Estimates from a network trained on simulations for possibly hypothetical materials (not calculations)

| Crystal | Symmetry | Theory | E_surf [J m-2] |
|---|---|---|---|
| CaAlHf3N5(010) surface | C2/m | ML-DFT (PBEsol) | 1.34 |